Values estimated by a neural network for materials that may not exist (not first-principles results).

| compound | space group | method | work function Φ [eV] |
|---|---|---|---|
| VNb₃Sr₄O₁₂(210) surface | Im-3m | ML-r²SCAN | 2.47 |